W₃O₁₄ (P3, no. 143) was studied in ML-HSE06+D3, where its formation energy equals -1.45 eV/atom.

Within ML-r2SCAN, ZrPd5Pt2 (Pbam) is found to have a plasma frequency of 3.93 eV.

MgTcSe4F (P3) was studied in ML-r²SCAN+rVV10, where its estimated band gap equals 0.71 eV.

amorphous Si13Se87 was studied in ML-r²SCAN+D3 (remark: a learned potential made the glass), where its estimated gap without tail states equals 1.79 eV.

A neutral La vacancy in Y₃LaTe₆ (P2₁/m, no. 11) (lanthanum chemical potential at its upper limit) was studied in ML-r2SCAN, where its formation energy equals 5.87 eV.

Within ML-r2SCAN, AuPtHfY₃ (Amm2, no. 38) is found to have a resistivity at 300 K of 98 μΩ cm.

amorphous Si15Ge17S68 was studied in ML-r²SCAN+rVV10 (remark: a learned potential made the glass), where its Young's modulus equals 12.4 GPa.

the ordered Si₀.₅Ge₀.₅ (110) surface (F4̄3m, no. 216) was studied in ML-r²SCAN+rVV10, where its surface energy equals 1.52 J/m2.